Estimated by a model fitted to DFT

surrogate r²SCAN+rVV10 gives trigonal V6C5(0001) grown on tetragonal Ta3B2(110) a work of separation of 5.8 J/m².

surrogate r²SCAN+rVV10 gives Imm2 Cu2SnTe3(010) on I41/amd TiO2(101) (remark: this method failed a lab check: work of separation) a work of separation of 0.27 J/m².

surrogate r²SCAN+rVV10 gives fcc Pt(100) grown on orthorhombic Zn2SnO4(001) [spinel (100)] (remark: this method failed a lab check: work of separation) a work of separation of 2.04 J/m².

surrogate r²SCAN+rVV10 predicts that L21 Co2FeAl(111) grown on orthorhombic MgB4(001) (remark: this method failed a lab check: work of separation) has a work of separation of 4.11 J/m².

surrogate r²SCAN+rVV10 predicts that CsCl-type TmTl(110) grown on perovskite Ti3AlC(111) has a work of separation of 2.91 J/m².

surrogate r²SCAN+rVV10 gives orthorhombic Pd7Se4(110) grown on tetragonal CdSiAs2(110) (remark: this method failed a lab check: work of separation) a work of separation of 1.61 J/m².

surrogate r²SCAN+rVV10 predicts that orthorhombic Co2Si(001) grown on cubic ScS(100) has a work of separation of 2.55 J/m².

surrogate r²SCAN+rVV10 gives cubic YZn(111) grown on trigonal BaMg2P2(0001) (remark: this method failed a lab check: work of separation) a work of separation of 1.59 J/m².

surrogate r²SCAN+rVV10 gives La(111)/BaSO4(100) (remark: this method failed a lab check: a work of adhesion's change between two substrates) a work of separation of 0.99 J/m².

surrogate r²SCAN+rVV10 predicts that Pm-3m CoAl(100) on Cmcm Sr2Ta2O7(010) (remark: this method failed a lab check: work of separation) has a work of separation of 1.57 J/m².

surrogate r²SCAN+rVV10 gives tetragonal MnIr(112) grown on tetragonal MoSi2(001) a work of separation of 3.95 J/m².

surrogate r²SCAN+rVV10 gives hexagonal YGa2(10-11) grown on orthorhombic Ag3Sn(100) a work of separation of 1.8 J/m².

surrogate r²SCAN+rVV10 predicts that Cmce Ba2PdF6(100) on F-43m ZrCoBi(100) has a work of separation of 1.55 J/m².

surrogate r²SCAN+rVV10 gives Fm-3m Pt(100) on Pca21 CoAsS(010) (remark: this method failed a lab check: work of separation) a work of separation of 2.66 J/m².

surrogate r²SCAN+rVV10 predicts that wurtzite-derived Mg2PN3(100) grown on cubic AlAs(100) has a work of separation of 1.32 J/m².

surrogate r²SCAN+rVV10 gives rock-salt InTe(111) grown on trigonal Sc2C(0001) a work of separation of 2.47 J/m².